Surrogate-model predictions

[ML-estimated HSE06] hexagonal La2O3, nearest-neighbor pair of a Cl_i interstitial and Ba in place of one La atom: binding energy of the pair in charge state -2 = 0.26 eV
[ML-predicted HSE06] fluorite CeO2, Si_Ce-V_O pair: binding energy for E_F pinned at mid-gap = 0.67 eV
[ML-predicted HSE06] 4H-SiC, one K atom in an interstitial position and a single B atom replacing Si on neighbouring sites: binding energy with the Fermi level at the conduction band's bottom = 0.94 eV
[ML-HSE06] monoclinic HfO2 (space group P21/c), interstitial Mn as a nearest neighbour of the Zr_Hf substitutional defect (remark: shallow levels aren't counted): (-1/-2) level measured from the valence band maximum = 5.61 eV
[surrogate r2SCAN meta-GGA] LaAlO3 (lanthanum aluminum oxide) (space group R-3c, rhombohedral), interstitial vanadium diffusion, rhombohedral, +5 charge state: migration barrier = 2.7 eV
[ML-HSE06] crystalline InGaZnO4, with Ga and Zn ordered in rows, vacancy on the Zn sublattice as a nearest neighbour of Nb on the Zn sublattice: binding energy (positive if they attract) (Fermi level at the valence band's top) = -0.52 eV
[ML-predicted HSE06] Hf0.5Zr0.5O2 in hafnia's polar orthorhombic form, with Hf and Zr in alternate (001) planes, complex of a Mg atom occupying a Zr site and a Ti_Zr substitution: binding energy (positive if they attract) (Mg_Zr(-2) + Ti_Zr(-1) → Mg_Zr–Ti_Zr(-3)) = -0.22 eV
[ML-estimated HSE06] cubic diamond (C), substitutional Se on the C sublattice beside Al on the C site: neutral-state association energy = 3.6 eV
[ML-estimated r2SCAN] CdTe (space group F-43m), 0 state of interstitial Pt, zinc-blende: diffusion barrier = 0.65 eV
[ML-HSE06] wurtzite GaN (space group P63mc), lithium interstitial paired with a nitrogen interstitial: binding energy for E_F pinned at the conduction band's bottom = 1.4 eV
[surrogate HSE06] alpha-quartz SiO2 (space group P3221), nearest-neighbour pair of the N-on-O substitution and Be occupying one Si site: Fermi-level-dependent binding energy at mid-gap = 0.71 eV
[estimated HSE06] cubic BN, complex of O on the N site and Y substituting for B: binding energy (positive if they attract) (Fermi level at the conduction band's bottom) = 2.51 eV
[ML-HSE06] monoclinic ZrO2 (space group P21/c), extra C atom between lattice sites in the first coordination shell of a single Cl atom replacing O (remark: shallow levels aren't counted): thermodynamic charge transition level (-1/-2) from the valence band = 5.07 eV
[estimated HSE06] β-Ga2O3 (space group C2/m), complex of Al at a Ga site and a Fe atom occupying a Ga site (remark: shallow levels aren't counted): (+1/0) level measured from the valence band maximum = 0.67 eV
[surrogate HSE06] bixbyite Sc2O3, O monovacancy paired with substitutional S on the O site at nearest-neighbour distance: E_B (neutral) = 0.24 eV
[estimated HSE06] Al2O3, Hf atom at an interstitial site [0], θ-phase: migration barrier = 1.11 eV